To the reader: each result here is what a machine-learned model estimates the named functional would give, not a calculation or measurement. Some random noise has been added.

In ML-r2SCAN, the segregation energy (dopant energy at the best interface site minus that inside the semiconductor) associated with a single S interstitial at an interface site in the TiCr2/Si(111) stack (remark: an idealized interface) is -1.40 eV.
For RhGe (MnP type) on Si(001) with interstitial Pd at the interface (remark: an idealized interface), the bulk-to-interface segregation energy at the ML-r2SCAN level of theory is -2.05 eV.
Based on ML-r2SCAN, the interface segregation energy (referenced to the dopant inside the semiconductor, negative if the best interface site attracts it) for the Os (hcp)/Si(001) interface with one Pd atom in an interstitial position (remark: an idealized interface) is estimated at about -1.75 eV.
Question: For substitutional Mg at the interface of Ge(001) with an overlayer of amorphous TiO2 (remark: an idealized interface; a learned potential made the glass), what is the energy of segregation (dopant at the optimal interface site minus dopant in the semiconductor) in ML-r2SCAN? Answer: -2.48 eV.
For the dopant segregation energy for the HfOs/Si(110) heterointerface hosting a single Al atom replacing Si (remark: an idealized interface), the ML-r2SCAN value is -1.3 eV.
For Ag on Si(110) with interstitial Ta at the interface (remark: an idealized interface), the best-site segregation energy (interface minus semiconductor interior) expected from ML-r2SCAN is -1.87 eV.
Turning to Ga at a site normally held by Si at the Si(001) face beneath a layer of amorphous ErLaO3 (remark: an idealized interface; a learned potential made the glass), the ML-r2SCAN dopant segregation energy (best interface site relative to the semiconductor interior, negative if the interface is preferred) amounts to about 0.1 eV.
According to ML-r2SCAN, the best-site segregation energy (interface minus semiconductor interior) for an interstitial F atom at the interface between Nb3Ga and Si(111) (remark: an idealized interface) equals -1.6 eV.
We report the ML-r2SCAN interface segregation energy (lowest-energy interface site minus semiconductor bulk site) for the Ru interstitial at the interface of ErZn12 on SiGe(110) (remark: an idealized interface) as -1.88 eV.
For an extra Sc atom between lattice sites at the Ge(001) face beneath a layer of amorphous Tm0.9Zn0.1O1.45 (remark: an idealized interface; a learned potential made the glass), ML-r2SCAN gives the energy of segregation (dopant at the optimal interface site minus dopant in the semiconductor) as about -8.1 eV.
The table lists the ML-r2SCAN segregation energy (dopant energy at the best interface site minus that inside the semiconductor) for the Au interstitial at the boundary between Si(110) and a film of Ca (remark: an idealized interface) as about -3.8 eV.
The ML-r2SCAN value of the solute segregation energy (energy with the dopant at its preferred interface site less that with it in the semiconductor) for Cl at an interstitial site located at the Si(001)/amorphous SiO2 boundary (remark: an idealized interface; a learned potential made the glass) is -2.9 eV.
For reference, the ML-r2SCAN bulk-to-interface transfer energy (dopant energy at the best interface site minus that in the semiconductor) for S substituting for Ge at the interface between GdSi2 and Ge(111) (remark: an idealized interface) is -2.6 eV.
